Estimates for ideal, clean interfaces

With ML-predicted r²SCAN+rVV10, we obtain for P63/m Nb3S4(10-10) on P63/mmc Ti2InN(0001) a work of separation per unit area of 3 J/m². With ML-predicted r²SCAN+rVV10, we obtain for tetragonal V₃B₂(201)/TaN(101̄1) [P6̄m2] a work of separation per unit area of 4.3 J/m². With ML-predicted r²SCAN+rVV10, we obtain for cubic ZrO₂(110)/orthorhombic LaYO₃(001) a work of separation per unit area of 2.4 J/m². With ML-predicted r²SCAN+rVV10, we obtain for tetragonal SrMoO₄(001)/cubic YN(100) a work of separation per unit area of 0.7 J/m². Calculations on Fm-3m Xe(110) on Fm-3m BaF2(110) with ML-predicted r²SCAN+rVV10 yield a work of separation per unit area of 0.2 J/m². Calculations on hcp Er(101̄0)/monoclinic SrSiO₃(111̄) with ML-predicted r²SCAN+rVV10 (remark: this method failed a lab check: work of separation) yield a work of separation per unit area of 1.4 J/m². With ML-predicted r²SCAN+rVV10, we obtain for Fm-3m HoS(100) on P4/mbm V3B2(201) a work of separation per unit area of 2.3 J/m². Calculations on tetragonal Mo₃B₂(100)/monoclinic Co₂Al₉(001) with ML-predicted r²SCAN+rVV10 yield a work of separation per unit area of 5.1 J/m².